Rough figures, taken from calculations and perturbed at random

zincblende Si0.5Ge0.5, missing Ge atom paired with F at an interstitial site, alloy in an ordered configuration
functional: approximate HSE06 hybrid DFT
remark: v_Ge–F_i(+1) can rearrange into a lower defect; v_Ge–F_i can rearrange into a lower defect
transition level (1+/1-) above E_v: 0.35 eV

ordered Hf0.5Zr0.5O2 in Pc, O self-interstitial paired with the O self-interstitial, alloy in an ordered configuration
functional: approximate HSE06 hybrid DFT
remark: the host may rearrange around O_i–O_i(+4); O_i–O_i(+4) may not be converged
transition level (4+/2+) above E_v: 0.98 eV

cubic GaP, Zn at the Ga position paired with a missing Ga atom
functional: approximate HSE06 hybrid DFT
remark: Zn_Ga–v_Ga(0) can rearrange into a lower defect; the host may rearrange around Zn_Ga–v_Ga(0); Zn_Ga–v_Ga(-1) can rearrange into a lower defect; the host may rearrange around Zn_Ga–v_Ga(-1); Zn_Ga–v_Ga can rearrange into a lower defect
acceptor level (0/1-) above E_v: 0.38 eV

alpha-Al2O3, Cl at the O position paired with Ge at the Al position
functional: approximate HSE06 hybrid DFT
transition level (2+/0) above E_v: 5.02 eV

4H-SiC, Si on the C site paired with the C self-interstitial
functional: approximate HSE06 hybrid DFT
remark: at or just beyond a band edge in HSE06
transition level (0/2-) above E_v: 3.43 eV

wurtzite GaN, Li at the Ga position paired with Mg at the Ga position
functional: approximate HSE06 hybrid DFT
triple acceptor level (2-/3-) above E_v: 2 eV

HfO2 in Pca21, F on O's site next to Si on Hf's site
functional: approximate HSE06 hybrid DFT
remark: some electrons of F_O–Si_Hf(-2) may be the host's own
double acceptor level (1-/2-) above E_v: 5.44 eV